1. tetragonal As4 Be1 Mg1 Sn2 (I-4, no. 82), (100)-oriented surface: an ML model of the study of adsorption in HSE06 (starting from r2SCAN's structures) HSE06 adsorption energy of F -1.3 eV
2. Hf3Cu2Ge3 (Cmcm), (170) surface: ML-r²SCAN work function φ 4.2 eV
3. monoclinic Ac2 F2 S1 Te1 (C2/c, no. 15): ML-HSE estimated bandgap 2.6 eV
4. CeO2 (111)/Ag2SO4 (001) interface: ML-r2SCAN+rVV10 with HSE06 band edges VBO (CeO2 − Ag2SO4) -0.7 eV
5. non-crystalline (In2O3)0.372(SiO2)0.45(Ga2O3)0.178: ML-r2SCAN+rVV10 (remark: a learned potential made the glass) density (d) 5.2 g/cm^3
6. Cs2P3 (111)/hexagonal MoS2 (0001) interface: ML-r2SCAN+rVV10 (remark: this method failed a lab check) ideal work of separation (W_sep) 0.3 J/m²
7. La4CuTe3 (P2/c), (121) surface: ML-r²SCAN surface energy per unit area 0.6 J/m²
8. monoclinic C3 Cr4 Fe3 Sc2 (C2/c, no. 15), (11-1)-oriented surface: ML-RPBE RPBE ΔE_ads(*Cl) -2.3 eV
9. La6BO6P3 (Cmcm), (100) surface, from the bulk band edges: ML-r²SCAN ionization potential 3.2 eV
10. monoclinic Ag1 Fe8 I32 K4 Na3 (C2/m, no. 12): ML-r2SCAN+U+rVV10 ΔEf -0.7 eV atom⁻¹
11. a-SiO2/a-HfO2 (Th oxide layer): ML-r²SCAN (remark: a learned potential made the glass; this method failed a lab check; the HfO2 is largely crystalline) ΔVt -0.41 V
12. Zn2SnSiN4 (P21), (010) surface: ML-r²SCAN ionization potential 5.4 eV
13. monoclinic B2 Rh1 Zn4 Zr3 (P2_1/c, no. 14): ML-r²SCAN shear modulus μ 69 GPa
14. non-crystalline (TiO2)0.857(Nb2O5)0.143: ML-r2SCAN+rVV10 (remark: a learned potential made the glass) E-modulus 109 GPa
15. FeZr6Cl14 (Cmce): ML-r2SCAN+rVV10 hole effective mass 4 m₀
16. Y2Au contact on AlGaAs2 (001): ML-r2SCAN with HSE06 band edges (remark: this method failed a lab check) φBn 0.4 eV
17. monoclinic barium pentatitanate (P2_1/c, no. 14), migration of the Ba vacancy, ion charge: 3, path: the easiest: ML-HSE06 on a learned potential's paths E_mig 1.9 eV
18. hexagonal Ba6 Rh1 Sb2 (P-62m, no. 189): ML-r²SCAN shear modulus μ 12 GPa
19. Fe(110) on WO3(001) (monoclinic tungsten trioxide structure): ML-r2SCAN+rVV10 (remark: this method failed a lab check) separation work 1.5 J/m²
20. rhombohedral Ca2 O16 Zr7 (R-3, no. 148), migration of the Ca vacancy, ion charge: 2, path: the easiest: ML-r2SCAN on a learned potential's paths E_mig 1.4 eV
21. Fm-3m TaC(100) on Fm-3m NiO(100), fit 2: ML-r2SCAN+rVV10 (remark: this method failed a lab check) ideal work of separation (W_sep) 2.2 J/m²
22. hexagonal Ge2 N2 O1 (P6_3/m, no. 176), Se replacing Ge: ML-HSE (remark: further charges may be stable) (+/0) donor level above the valence band 1.8 eV
23. triclinic Ca1 N9 Na7 O7 Si8 (P1, no. 1): ML-r2SCAN+rVV10 estimated bandgap 4.0 eV
24. Ag2ZnSnSe2S2 (C2): ML-r2SCANh estimated bandgap 1.2 eV